Estimates from a network trained on simulations for possibly hypothetical materials

According to ML-r2SCAN and r2SCAN+rVV10, monoclinic Na₂PuSbTe₄ [P2/m] has a total (electronic + ionic) dielectric constant of 28.1.
At the ML-r2SCAN meta-GGA level, Tl3TaS4 [P63] shows a total (electronic + ionic) dielectric constant of 14.1.